Machine-learning estimates, not calculations

[estimated HSE06] HfO2 (space group Pca21), nearest-neighbour pair of In at a site normally held by Hf and an interstitial Cr atom: neutral-state association energy = 3.66 eV
[ML-predicted HSE06 hybrid DFT] Si, vanadium interstitial next to the iron interstitial: Eb (neutral defects, isolated defects minus complex) = 0.74 eV